Estimates, from a fitted model

Columns: ML-estimated elastic modulus E [GPa]; ML-estimated thermal conductivity [W/(m K)]
CoTi6P2 is 246 17.9
Fe0.96Ni0.04 is 194 64
Lu2Yb2Er2Ge6O21 is 168 3.58
YMoN3 is 143 7.7
AuN6 is 17.1 3.16
Co3Hf2Nd2O10 is 187 2.60
Mo2YbSiC is 213 15.7
Al1.5Co0.5 is 189 9.1
Nb0.8V0.2C (#225) is 480 32.6
Co2Mn3Er4Si4C3 is 205 4.29
Y126Co13 is 52 1.15
Ti3Sn0.7Ge0.3C2 is 283 32.2
Ta0.63V0.37C is 503 25.4
Ni3Mn4CaO12 is 252 4.25
H6V4C7Bi3 is 78 3.96
ZrTiAsC is 258 16.1
Si2Bi2O7 (#12) is 108 2.26
Ca0.29Cd0.71O is 140 4.33
AlCa3N is 84 10.2
Nb4BiCO4 is 198 8.6
Fm-3m NbHfCl2 is 87 5.7
CaCo3Zr4O12 is 218 2.35
CsMnLaO3 is 79 1.37
MgH4Se2Br2 is 18.0 1.33
Os3Eu4O12 is 189 3.95
Cr2BS is 273 12.1
Ba3C3RhN3 is 54 1.89
LaHo2TaO7 is 203 1.06
Ti0.06Nb0.94C (#225) is 478 45.0
Al0.7Gd0.3F3 is 122 4.07
iron(III) iodide is 20.1 1.11
Mo9La4Li6O36 is 78 2.35